# Approximate values from a learned model

Compound & Symmetry & Method & Spin polarization of the current [%] \\
\hline
FeRhPdSi & F-43m & ML-DFT (r2SCAN) & 59 \\